Machine-learning estimates, not calculations

formula	functional	remark	work of separation [J/m²]
tetragonal AgYTe2(001)/cubic RbCl(100) stack	ML-r2SCAN+rVV10	-	0.3
C2/m TiO(001) on Pm-3m TmTl(100)	ML-r2SCAN+rVV10	-	2.9
body-centered tetragonal In(101)/cubic GaP(111)A stack	ML-r2SCAN+rVV10	this method failed a lab check: work of separation	1.3
Cmcm Y3Ge4(001) on P-6m2 TaN(10-11)	ML-r2SCAN+rVV10	-	3.2